Estimates for ideal, clean interfaces

According to ML-estimated r²SCAN+rVV10, Ru$_2$Si(100) covered by TaIrTe$_4$(001) has an interface separation energy of 1.94 J m-2.
At the ML-estimated r²SCAN+rVV10 level, YN(100) covered by Sr$_3$GeO(010) shows an interface separation energy of 0.92 J m-2.
At the ML-estimated r²SCAN+rVV10 level, LaCuOS(001) covered by Fe(110) (remark: this method failed a lab check: work of separation) shows an interface separation energy of 1.87 J m-2.
According to ML-estimated r²SCAN+rVV10, IrO$_2$(110) covered by Ga(111) has an interface separation energy of 2.67 J m-2.
At the ML-estimated r²SCAN+rVV10 level, ZrC(100) covered by Ta$_2$Se$_3$(10-1) shows an interface separation energy of 0.96 J m-2.
At the ML-estimated r²SCAN+rVV10 level, Y$_5$Ge$_3$(0001) covered by Hf(0001) shows an interface separation energy of 2.9 J m-2.
At the ML-estimated r²SCAN+rVV10 level, I4/mmm Na2HgO2(110) on R-3c AlF3(10-14) shows an interface separation energy of 0.77 J m-2.
At the ML-estimated r²SCAN+rVV10 level, Yb(110) covered by Nb$_4$O$_5$(100) shows an interface separation energy of 2.42 J m-2.
At the ML-estimated r²SCAN+rVV10 level, Pa-3 PdAs2(100) on I4/mmm In(101) shows an interface separation energy of 1.37 J m-2.
According to ML-estimated r²SCAN+rVV10, I-4 Cu2ZnGeTe4(100) on I4/mmm SnF4(001) has an interface separation energy of 0.29 J m-2.
At the ML-estimated r²SCAN+rVV10 level, Fm-3m YP(100) on Pm-3m TmAu(100) shows an interface separation energy of 1.84 J m-2.
At the ML-estimated r²SCAN+rVV10 level, BiOI(001) covered by LiCl(100) shows an interface separation energy of 0.18 J m-2.